Estimates, from a fitted model

# ML-estimated C11 [GPa]; ML-estimated thermal conductivity [W/(m K)]; ML-estimated formation enthalpy [eV/atom]; ML-estimated Debye temperature [kelvin]
Y0.99Gd0.01Rh2 is 220, 19, -0.68, 300
InN2 is 285, 29, 0.32, 460
Zr0.05Hf0.95 is 174, 23, -0.07, 240
Ge6Zn3Ru4 is 246, 3.4, -0.29, 390
NNbV is 451, 34, -0.95, 560
SCl4 is 10.8, 1.3, -0.30, 150
cubic Cr0.9Tm0.1 (Im-3m, #229) is 258, 22, 0.07, 470
PbMg0.84Nb0.16O3 is 209, 2.6, -1.89, 380
Cr2Ga3SbO10 is 296, 4.8, -2.15, 580
Cl8FeNi3 is 70, 2.6, -1.08, 230
tetragonal RuI4O12 (P4/n, #85) is 62, 1.7, -0.43, 240
Ga0.04Sn0.96 is 70, 31, -0.03, 190
CeIn4Ga12 is 88, 19, -0.17, 220
Zn3Sc4O9 is 271, 9, -3.12, 550
Br14Cs8MgPb2 is 23.9, 0.26, -1.77, 110
In2GeO is 116, 2.4, -0.73, 240
tetragonal TiNi2Ge2 (I4/mmm, #139) is 206, 17, -0.49, 350
HfH4 is 211, 15, -0.32, 470
CeAlTe2AsO10 is 128, 1.8, -2.15, 370
LiAg3F4 is 75, 1.1, -1.58, 200
Si2.85Ge0.15N4 is 410, 36, -1.19, 950
Y3HoAs4 is 180, 3.3, -1.66, 330
Ni3.04Sn0.748Pd0.132Ta0.08 is 247, 24, -0.21, 350
Ho3Ga3Co2Ag3 is 143, 13, -0.46, 260
Ti0.94Hf0.06 is 160, 17, -0.03, 370
Yb2Ge3Lu5C20 is 193, 12, -0.15, 310
Cu0.99Au0.01 is 170, 370, -0.01, 340
Rb2AgBiBr6 is 40.1, 0.37, -1.22, 140
NaSmSe2 is 82, 2.4, -1.91, 240
Sn(WO4)2 is 126, 4.5, -2.11, 310
MnCo is 243, 56, -0.15, 470
La2Ti2Te7 is 82, 1.1, -1.23, 190